A fitted model's guesses for real and hypothetical materials (not simulated directly):

With ML-r2SCAN+rVV10 with HSE06 band edges, we obtain for B replacing Mg in AgMg$_{2}$AlSe$_{4}$ (I$\bar{4}$2m) (remark: further charges may be stable) a transition level above valence band (0/-1) of 2.51 eV. Calculations on N replacing S in Cu$_{2}$ZnSiTe$_{3}$S (Cm) with ML-hybrid DFT (HSE06) (remark: further charges may be stable) yield a transition level above valence band (0/-1) of 0.02 eV. With ML-r2SCAN with HSE06 band edges, we obtain for a F interstitial in potassium tetrafluoroaurate (I4/mcm) (remark: further charges may be stable) a transition level above valence band (0/-1) of 2.27 eV. Calculations on N replacing S in ordered SiSe$_{1.5}$S$_{0.5}$ (Cm) with ML-DD-RSH-CAM (remark: further charges may be stable) yield a transition level above valence band (0/-1) of 1.60 eV. With ML-PBE0, we obtain for Be replacing B in c-boron nitride (remark: further charges may be stable) a transition level above valence band (0/-1) of 0.32 eV. Calculations on Mg replacing La in lanthanum oxide (Ia$\bar{3}$) with ML-hybrid DFT (HSE06) (remark: further charges may be stable) yield a transition level above valence band (0/-1) of 0.95 eV. Calculations on a F-on-Li antisite defect in LiGaF$_{4}$ (Cmmm) with ML-r2SCAN+rVV10 with HSE06 band edges (remark: further charges may be stable) yield a transition level above valence band (0/-1) of 4.16 eV. With ML-r2SCAN with HSE06 band edges, we obtain for Li replacing Zn in copper zinc germanium sulfide (Pmn2$_{1}$) (remark: further charges may be stable) a transition level above valence band (0/-1) of 0.08 eV. With ML-hybrid DFT (HSE06), we obtain for Al replacing Zr in calcium zirconate (Pnma) (remark: further charges may be stable) a transition level above valence band (0/-1) of 0.93 eV. With ML-DD-RSH-CAM, we obtain for interstitial Cu in La5Sc5Mo3O24 (P21/c) (remark: further charges may be stable) a transition level above valence band (0/-1) of 4.36 eV. With ML-r2SCAN+rVV10 with HSE06 band edges, we obtain for Br replacing Se in gallium selenide (R3m) (remark: further charges may be stable) a transition level above valence band (0/-1) of 1.32 eV. Calculations on Ni replacing Ag in Ag$_{2}$AlSbSe$_{4}$ (P1) with ML-hybrid DFT (HSE06) (remark: further charges may be stable) yield a transition level above valence band (0/-1) of 1.33 eV. With ML-hybrid DFT (HSE06), we obtain for O on I's site in ThNI (P4/nmm) (remark: further charges may be stable) a transition level above valence band (0/-1) of 1.24 eV. Calculations on selenium at the arsenic position in K2SrHgSbAs (Pmc21) with ML-hybrid DFT (HSE06) (remark: further charges may be stable) yield a transition level above valence band (0/-1) of 0.64 eV. With ML-hybrid DFT (HSE06), we obtain for Al replacing Si in SiSeS (P4$_{2}$/nnm) (remark: further charges may be stable) a transition level above valence band (0/-1) of 0.71 eV. With ML-r2SCAN with HSE06 band edges, we obtain for Ni replacing Tm in Tm$_{2}$GeO$_{5}$ (Pnma) (remark: further charges may be stable; 4f levels left out) a transition level above valence band (0/-1) of 1.61 eV. With ML-r2SCAN with HSE06 band edges, we obtain for S on Te's site in Na2HgTe2 (Cmmm) (remark: further charges may be stable) a transition level above valence band (0/-1) of 1.86 eV. With ML-r2SCAN with HSE06 band edges, we obtain for an Ag monovacancy in Ag$_{5}$B$_{4}$Si$_{4}$O$_{16}$F (I$\bar{4}$) (remark: further charges may be stable) a transition level above valence band (0/-1) of 1.39 eV. With ML-hybrid DFT (HSE06), we obtain for O on P's site in BeZnSi2P4 (I-4) (remark: further charges may be stable) a transition level above valence band (0/-1) of 1.48 eV. With ML-r2SCAN+rVV10 with HSE06 band edges, we obtain for Sb replacing Te in RbAgTe$_{4}$ (P2$_{1}$2$_{1}$2$_{1}$) (remark: further charges may be stable) a transition level above valence band (0/-1) of 0.54 eV. Calculations on N replacing As in Ca$_{2}$MgAs$_{2}$ (Cmc2$_{1}$) with ML-hybrid DFT (HSE06) (remark: further charges may be stable) yield a transition level above valence band (0/-1) of 1.94 eV. Calculations on Gd vacancy in Gd3ONSe2 (C2/m) with ML-hybrid DFT (HSE06) (remark: further charges may be stable) yield a transition level above valence band (0/-1) of 1.09 eV. With ML-r2SCAN+rVV10 with HSE06 band edges, we obtain for P replacing S in germanium monosulfide (Pnma) (remark: further charges may be stable) a transition level above valence band (0/-1) of 0.20 eV. With ML-r2SCAN+rVV10 with HSE06 band edges, we obtain for Se replacing As in InAsS$_{4}$ (I$\bar{4}$) (remark: further charges may be stable) a transition level above valence band (0/-1) of 1.65 eV. Calculations on Eu replacing W in ordered W$_{0.5}$Mo$_{0.5}$Se$_{2}$ (Cmm2) with ML-r2SCAN+rVV10 with HSE06 band edges (remark: further charges may be stable) yield a transition level above valence band (0/-1) of 0.39 eV. With ML-hybrid DFT (HSE06), we obtain for Zr on La's site in SrLaAgSe2S (Cmcm) (remark: further charges may be stable) a transition level above valence band (0/-1) of 2.24 eV. Calculations on Be replacing B in Cu$_{2}$AlBS$_{4}$ (I$\bar{4}$) with ML-r2SCAN with HSE06 band edges (remark: further charges may be stable) yield a transition level above valence band (0/-1) of 0.35 eV. With ML-r2SCAN+rVV10 with HSE06 band edges, we obtain for a Ca-on-Zn antisite defect in CaZnS$_{2}$ (P3m1) (remark: further charges may be stable) a transition level above valence band (0/-1) of 3.29 eV. With ML-r2SCAN with HSE06 band edges, we obtain for a S monovacancy in AgInPtS$_{4}$ (I$\bar{4}$) (remark: further charges may be stable) a transition level above valence band (0/-1) of 1.24 eV. Calculations on interstitial Zn in CdZnSe2 (Pna21) with ML-DD-RSH-CAM (remark: further charges may be stable) yield a transition level above valence band (0/-1) of 2.82 eV. With ML-r2SCAN+rVV10 with HSE06 band edges, we obtain for a Bi-on-Tb antisite defect in TbBiSe$_{3}$ (C2) (remark: further charges may be stable; 4f levels left out) a transition level above valence band (0/-1) of 1.65 eV. With ML-r2SCAN with HSE06 band edges, we obtain for Sn replacing Ge in germanium carbide (R3m) (remark: further charges may be stable) a transition level above valence band (0/-1) of 3.04 eV.